Rough figures, taken from calculations and perturbed at random

- monoclinic HfO2 [P21/c], S on O's site next to Zr on Hf's site: approximate HSE06 binding energy for neutral defects (positive = bound) -0.03 eV